Estimated by a model fitted to DFT

wurtzite AlN (P63mc), K at an Al site beside a Ga atom occupying an Al site; surrogate HSE06; binding energy (attraction positive) for Ga_Al(0) + K_Al(-1) → Ga_Al–K_Al(-1) 0.1 eV
monoclinic HfO2 (P21/c), C_Hf substitutional defect adjacent to Be on the Hf sublattice; ML-estimated HSE06; binding energy with pair and constituents neutral 1.53 eV
silicon, Cu_i interstitial beside a vacant Si site; estimated HSE06; binding energy for v_Si(0) + Cu_i(+1) → v_Si–Cu_i(+1) 1.22 eV
4H-SiC, Bi_C-Se_Si complex; ML-HSE06; binding energy (positive if they attract) (between neutral defects) 1.38 eV
corundum (Al2O3), As_Al substitution next to Ga replacing an O atom; estimated HSE06 (remark: shallow levels aren't counted); thermodynamic +3/+2 level above the valence band 2.49 eV
Hf0.5Zr0.5O2 in hafnia's polar orthorhombic form, with Hf and Zr in alternate (001) planes, interstitial Mn beside Y substituting for Zr; ML-estimated HSE06 (remark: shallow levels aren't counted); distance of the +2/+1 level below the conduction band 3.28 eV
β-Ga2O3 (C2/m), one N atom in an interstitial position next to the F_O substitutional defect; ML-estimated HSE06 (remark: shallow levels aren't counted); ε(+3/+2) − E_V 0.89 eV
monoclinic ZrO2 (P21/c), substitutional Si on the Zr site as a nearest neighbour of the Mn-on-Zr substitution; ML-predicted HSE06; charge-neutral pair binding energy 0.32 eV
Si3N4 (P63/m), interstitial Zn atoms, q = +2, β-phase; surrogate r2SCAN; migration barrier 0.04 eV
wurtzite GaN (P63mc), Hf_Ga-V_N pair; estimated HSE06 (remark: shallow levels aren't counted); ε(+2/+1) above the valence band maximum 2.14 eV